About these data: all values are estimated by a machine-learned model of the named method and are neither calculated nor measured. Some random noise has been added.

Surrogate HSE06 hybrid DFT predicts the binding energy (positive if they attract) (between neutral defects) for a vacancy of O next to Sb on Ti's site in anatase TiO2 (I41/amd) to be 0.80 eV.
The surrogate HSE06 hybrid DFT number for the association energy (neutral pair from neutral constituents, positive = bound) of a pair made of Al at an interstitial site and W at an interstitial site (Alᵢ–Wᵢ) in 3C-carborundum (F4̄3m, #216) is 2.14 eV.
In surrogate HSE06 hybrid DFT, the binding energy of the complex (neutral pair from neutral constituents, positive = bound) associated with a vacancy of Te next to interstitial Sc in ZnTe (F-43m) is 1.83 eV.
Note that the surrogate HSE06 hybrid DFT Eb for neutral defects (positive if bound) for a S–Sc defect pair (SO–ScBe) in bromellite (BeO) is -0.61 eV.
What does surrogate HSE06 hybrid DFT give for the binding energy (positive if they attract) (between neutral defects) of a Pt_i-N_O pair in hexagonal La2O3 (P-3m1, No. 164)? 3.6 eV.
What does surrogate HSE06 hybrid DFT give for the pair binding energy (energy released on pairing) for neutral pair from neutral constituents of the As_O-Re_Ti complex in antiferrodistortive strontium titanate? about 1.58 eV.
Our surrogate HSE06 hybrid DFT estimate of the binding energy (positive if they attract) (between neutral defects) for the W-Al pair (W_Zr–Al_Zr) in monoclinic zirconia is 1.23 eV.
Property: binding energy (positive if they attract) (between neutral defects); system: a complex of a boron interstitial defect and a lithium interstitial defect in rutile germanium dioxide; surrogate HSE06 hybrid DFT value: about 0.5 eV.
Applied to a complex of arsenic-site sulfur and interstitial copper in CuAu-I ordered InGaAs2 (P-4m2, compositionally ordered alloy), surrogate HSE06 hybrid DFT gives the association energy (neutral pair from neutral constituents, positive means attraction) as 0.2 eV.
With exchange and correlation described by surrogate HSE06 hybrid DFT, the defect-pair binding energy (all species neutral, positive for attraction) for one iron atom adsorbed on the sheet adjacent to the zirconium adatom in ML WSe₂ is 2.2 eV.
For a missing O atom next to a C-for-Ge substitution in α-quartz germania (P3₁21), the binding energy of the complex (isolated defects minus complex) for neutral defects expected from surrogate HSE06 hybrid DFT is 0.43 eV.
